Estimated by a model fitted to DFT

When Mo interstitial migration in SiC (#186) (4H, doubly positive) is calculated with surrogate r2SCAN, the migration barrier is 3.03 eV.